Surrogate-model predictions for real and hypothetical materials:

According to ML-DFT (r2SCAN), Sc3Zn4Al4 (010) (No. 71) has a surface energy of 1.5 J/m2.
At the ML-r2SCAN+rVV10 level, K(H2S)(SH) (No. 36) shows a formation energy of -0.6 eV/atom.